Approximate values from a learned model for materials that may not exist

Fe6CoRh2 (space group I4/mmm), (103)-oriented surface | ML-DFT (r2SCAN) | workfunction 4.3 eV
amorphous SiO2/HfO2 interface modified by an oxide layer of 75 at.% Ti and 25 at.% Lu on a cation basis | ML-DFT (r2SCAN) (remark: a learned potential made the glass; this method failed a lab check; the HfO2 is largely crystalline) | threshold voltage shift -0.06 V
AlxGa1−xAs (x = 0.375)–In0.625Al0.375As0.875P0.125 heterointerface on a (001) GaAs substrate | ML-HSE06+SOC (remark: this method failed a lab check) | ΔEc (In0.625Al0.375As0.875P0.125 relative to Al0.375Ga0.625As) -0.3 eV
In4Sn3Te6Pt19 (space group Cmm2), Pt_Te + Te_Pt antisite pair, charge: 0 | ML-DFT (r2SCAN) | formation energy of a close antisite pair 1.9 eV
HoAuGa (space group Pnma), neutral vacancy on the Ho sublattice, Ho-rich regime | ML-DFT (r2SCAN) | defect formation energy 3.3 eV
In2O3 (space group R-3), (0001)-oriented surface | ML-DFT (r2SCAN) | ionization potential (IP) 6.6 eV
SrxCa1−xSnO3 (x = 0.5)–KTaO3 heterointerface on a (001) BaSnO3 substrate | an ML model of a dielectric-dependent hybrid+SOC (remark: this method failed a lab check) | ΔEc (KTaO3 relative to Sr0.5Ca0.5SnO3) 0.0 eV
bcc Cr(100) grown on orthorhombic CsO(010) | ML-r2SCAN+rVV10 (remark: this method failed a lab check) | separation work 1.0 J/m2
Cu2Al2TeS3 (space group C2), (110)-oriented surface | ML-DFT (r2SCAN) | surface energy σ 0.5 J/m2
ordered SbTe0.5S2.5 (space group Cmcm), (110)-oriented surface | ML-r2SCAN+rVV10 | surface energy σ 0.2 J/m2
amorphous SiO2/HfO2 interface modified by an oxide layer of 50 at.% Pb and 50 at.% Sr on a cation basis | ML-DFT (r2SCAN) (remark: a learned potential made the glass; this method failed a lab check; the HfO2 is largely crystalline) | threshold voltage shift -1.10 V
K2BePo2 (space group Ibam) | ML-hybrid DFT (HSE06) | predicted band gap 2.5 eV
SnP2S6 (space group R3) | ML-r2SCAN+rVV10 | G 17 GPa
CaAl11Zn2In5Ga2 (space group R-3m) | ML-DFT (r2SCAN) | ΔHf 0.0 eV atom⁻¹
BaxSr1−xZrO3 (x = 0.5)–SrSnO3 heterointerface on a (001) Ba0.5Ca0.5SnO3 substrate | an ML model of a dielectric-dependent hybrid+SOC (remark: this method failed a lab check) | ΔEc (SrSnO3 relative to Ba0.5Sr0.5ZrO3) -1.5 eV
Ce2Nd6AlTe2Se5 (space group Cmmm) | ML-r2SCAN+rVV10 | G 36 GPa
glassy Ga8Se24Si16Te52 | ML-r2SCAN+rVV10 (remark: a learned potential made the glass) | ΔE_form -0.2 eV atom⁻¹
kesterite-type Cu2ZnSnS4(100) with a tetragonal Nb3Si(100) overlayer | ML-r2SCAN+rVV10 with HSE06 band edges (remark: this method failed a lab check) | electron injection barrier 0.4 eV
Ra3YGe2O9 (space group P63/mmc), Ge and Y on each other's sites, charge: 0 | ML-DFT (r2SCAN) | formation energy of a close antisite pair 2.5 eV
glassy Lu0.59Al0.3Sr0.11O1.445 | ML-r2SCAN+rVV10 (remark: a learned potential made the glass) | density 7.1 g/cm3
La2SiTe4Se (space group P1) | ML-r2SCAN+rVV10 | B0 44 GPa
C24H34O2S2 (space group P-1) | ML-r2SCANh | ε∞ 2.7
Li6Mn2O7 (space group P-1), neutral Li vacancy, Li-rich | ML-DFT (r2SCAN) | defect formation energy 4.3 eV
K2ZnSnTe4 (space group P2/c), (010) surface | ML-DFT (r2SCAN) | ionization potential (IP) 4.3 eV
Si1−xGex (x = 0.1875)–GaAs0.25P0.5Sb0.25 heterointerface on a (110) GaAs substrate | ML-HSE06+SOC (remark: this method failed a lab check) | ΔEc (GaAs0.25P0.5Sb0.25 relative to Si0.8125Ge0.1875) 0.6 eV
ordered Zr0.25Ti0.75N (space group Cmmm), (010)-oriented surface | ML-r2SCAN+rVV10 | workfunction 2.6 eV
Co2Sn3S3 (space group R-3) | ML-DFT (r2SCAN) | predicted band gap 0.7 eV
AuZn/ZnO(0001) interface | ML-DFT (r2SCAN) | interface energy E_int 0.8 J/m2
LiMoSiO4 (space group Pnma) | ML-r2SCAN+U | electron band mass 2.5 m₀
Fe3Al2Ge (space group C2/m), (131)-oriented surface | ML-r2SCAN+rVV10 | workfunction 4.6 eV
K2BiReO6 (space group Fm-3m) | ML-DFT (r2SCAN) | electron band mass 0.8 m₀
In0.5Ga0.5As0.875Sb0.125–In0.625Al0.375As0.8125P0.1875 heterointerface on a (001) InP substrate | ML-HSE06+SOC (remark: this method failed a lab check) | ΔEc (In0.625Al0.375As0.8125P0.1875 relative to In0.5Ga0.5As0.875Sb0.125) 0.4 eV